Surrogate-model predictions

Task: estimate the ML-estimated HSE06 result for the 1NN complex of a single In atom replacing Zr with B at a site normally held by Zr in monoclinic ZrO2 [P21/c].
Answer: binding energy associated with B_Zr(+1) + In_Zr(-1) → B_Zr–In_Zr(0) 1.14 eV

Q: What does estimated HSE06 give for a complex of the Na-on-Hf substitution and F at a site normally held by O at nearest-neighbour separation in polar orthorhombic HfO2?
A: The binding energy of the complex formed via F_O(+1) + Na_Hf(+1) → F_O–Na_Hf(+2) is 0.49 eV.

Task: estimate the ML-predicted HSE06 result for one F atom in place of a host S atom and Sc at a site normally held by W side by side in bulk 2H-WS2.
Answer: binding energy with the Fermi level at the conduction band's bottom 1.1 eV

Q: What does estimated HSE06 give for a complex of bromine in place of one oxygen atom and a Hf_Si substitution in α-quartz SiO2 [P3221]?
A: The energy gain upon Br_O(+1) + Hf_Si(0) → Br_O–Hf_Si(+1) is 0.54 eV.

Task: estimate the ML-estimated HSE06 result for substitutional Zr on the Y sublattice next to an extra, interstitial C atom in cubic Y2O3 [Ia-3].
Answer: neutral complex dissociation energy 2.28 eV

Q: What does ML-estimated HSE06 give for a S atom occupying an O site beside B in place of one Zr atom in Hf0.5Zr0.5O2 in hafnia's polar orthorhombic form, with Hf and Zr in alternate (001) planes?
A: The complex binding energy, B_Zr(-1) + S_O(+4) → B_Zr–S_O(+3) is 4.14 eV.

Q: What does estimated HSE06 give for the first-neighbour pair formed by interstitial C and the Sc_Ga substitutional defect in wurtzite GaN?
A: The binding energy (positive if they attract) (Sc_Ga(0) + C_i(+1) → Sc_Ga–C_i(+1)) is 0.34 eV.

Q: What does surrogate HSE06 give for Zr on Mo's site next to interstitial N in bulk 2H-MoS2?
A: The binding energy for E_F pinned at mid-gap is 1.12 eV.